These calculated values have been blurred a little, so none is exact.

This section concerns scandium dodecaboride on a diamond(001) substrate (remark: this method failed its lab check), whose p-type barrier height in approximate r2SCAN with HSE06 band edges is about 0.27 eV.
For a system consisting of a GeBi2Te4/platinum diselenide van der Waals heterostructure (remark: this method failed a lab check: barrier for holes), the approximate r2SCAN+rVV10 with HSE06 band edges band offset VBM(PtSe2) − VBM(GeBi2Te4) is about -0.16 eV.
The table lists the approximate HSE06 + spin-orbit coupling band offset VBM(MgS0.8125Se0.1875) − VBM(ZnSe0.875Te0.125) for MgS0.8125Se0.1875/ZnSe0.875Te0.125 on GaAs(110) as -1.9 eV.
Modelling magnesium selenide (100) [Fm-3m] grown on AlGaAs2(100) [P-4m2] [zincblende (110)] with approximate r2SCAN+rVV10 with HSE06 band edges, one finds that the band offset VBM(MgSe) − VBM(AlGaAs2) is -2.20 eV.
If you need the n-type barrier height for vanadium on an aluminum nitride (000-1) substrate (remark: this method failed its lab check), approximate r2SCAN with HSE06 band edges gives 1.58 eV.
The value we adopt for the approximate r2SCAN E_seg (relative to bulk Si0.5Ge0.5) of the sodium interstitial defect at the interface formed by Si0.5Ge0.5 on the (001) face of germanium (1.55×10¹⁴/cm²) (remark: the alloy is an ordered stand-in) is -0.09 eV.
Note that the approximate r2SCAN+rVV10 with HSE06 band edges band offset VBM(CsH) − VBM(RbLuSe2) for cesium hydride (110) [Fm-3m] grown on RbLuSe2(10-14) [R-3m] is about -0.2 eV.
Result for Pmn21 Cu2MgSiS4(010) on Cmcm CaPtO3(010), approximate r2SCAN+rVV10 with HSE06 band edges level, band offset CBM(Cu2MgSiS4) − CBM(CaPtO3): 1.7 eV.
With approximate r2SCAN with hybrid band edges, the hole tunneling barrier for the 4H-SiC/a-Be0.9Si0.1O1.1 interface (remark: a learned potential made the glass) is about 3.04 eV.
Turning to the interface between osmium(0001) and dimolybdenum boride (101) (CuAl2 type), the approximate r2SCAN+rVV10 work of separation W_sep amounts to 4.93 J/m^2.
As for the interface of Ba0.5Sr0.5HfO3 with lanthanum yttrium oxide on a (001) LaYO3 substrate, the band offset VBM(Ba0.5Sr0.5HfO3) − VBM(LaYO3) with approximate dielectric-dependent hybrid + spin-orbit coupling comes out at -0.22 eV.
